Surrogate-model predictions

- hexagonal Ti(10-11) grown on hexagonal CuAlO2(10-10): estimated r2SCAN+rVV10 (remark: this method failed a lab check: work of separation) work of separation 3.19 J/m²
- cubic CaS(100) grown on rhombohedral CuAlO2(01-12): estimated r2SCAN+rVV10 work of separation 0.57 J/m²
- Pnma SrRuO3(010) on P41212 MgAs4(100): estimated r2SCAN+rVV10 (remark: this method failed a lab check: work of separation) work of separation 1.45 J/m²
- cubic CaF2(111) grown on trigonal AgScSe2(10-10): estimated r2SCAN+rVV10 work of separation 0.69 J/m²
- hexagonal Ti3Se4(10-10) grown on hexagonal Lu(10-11): estimated r2SCAN+rVV10 work of separation 2.23 J/m²
- monoclinic Ta6S(10-1) grown on orthorhombic NaMgF3(001): estimated r2SCAN+rVV10 (remark: this method failed a lab check: work of separation) work of separation 0.98 J/m²
- P63/mmc PtSn(10-10) on R-3c Ni3C(10-14): estimated r2SCAN+rVV10 work of separation 3.09 J/m²
- cubic PdSb2(111) grown on cubic Cu(111): estimated r2SCAN+rVV10 work of separation 2.25 J/m²